Compound; Space group; Method; SOC-induced conduction-band spin splitting [meV]
AlAsS3; Pnma; ML-r2SCAN + spin-orbit coupling; 0.0